Calculated results with some random noise added

wurtzite AlN, Zr on Al's site next to a vacancy of Al by approximate HSE06 → position of the +2/+1 level above the VBM -0.2 eV
monoclinic HfO2, one Nb atom in place of a host Hf atom directly beside Ca on the Hf sublattice by approximate HSE06 → -2/-3 level, VBM-referenced 5.02 eV